- UMoI6 (space group C2, monoclinic): ML-HSE06 estimated band gap 2.18 eV
- CdAg2I4 (space group I-4, tetragonal): ML-r2SCAN bulk modulus 14.9 GPa